{"formula": "Sr₁₀Sb₂P₅Au₃", "sg": "P2₁/m", "xc": "ML-DD-r2SCANH with spin-orbit coupling", "estimated band-gap energy [eV]": 1.1}
{"formula": "Tl₂Co₂NiSe₄", "sg": "Fmmm", "xc": "ML-hybrid DFT (HSE06)", "estimated band-gap energy [eV]": 0.9}